V dissolved in Ni at 900 K; ML-DFT (r2SCAN); Gibbs free energy of grain boundary segregation -0.18 eV
La3Y3In2Te5S5 (space group C2/m), (010) slab, from the bulk band edges; ML-hybrid DFT (HSE06); ionization energy 4.43 eV
Cu2MgSiSe2S2 (space group Fmm2); ML-DFT (r2SCAN); conduction-band effective mass 0.253 m_0
CoSi2(111)/single-layer BiOI; ML-r²SCAN+rVV10; unrelaxed work of separation W_sep 0.28 J m⁻²
Tb6Sm2CoSi3Ge5 (space group Cm); ML-DFT (r2SCAN); ρ(300 K) 111 micro-ohm cm
amorphous Ge16Si5Te79; ML-hybrid DFT (HSE06) (remark: a learned potential made the glass); estimated E_g excluding tail states 1.29 eV
La4Ta2Se (space group I4/mmm); ML-r²SCAN+rVV10; estimated energy gap 0.00 eV
GaSi2AsTe6 (space group R3), neutral silicon monovacancy (V_Si), Si-rich; ML-r²SCAN+rVV10; energy of formation 1.03 eV
GaHf2NbO8 (space group P2/c), (211) slab; ML-DFT (r2SCAN); ionization energy 7.28 eV
bilayer Nb3Cl8; ML-r²SCAN+rVV10 (remark: this method failed a lab check); work of adhesion (W_ad) 0.232 J m⁻²
Ra3Ba13O16 (space group Im-3m); ML-DFT (r2SCAN); hole mass 1.01 m_0
H dissolved in Ti at 650 K; ML-DFT (r2SCAN); Gibbs free energy of grain boundary segregation 0.01 eV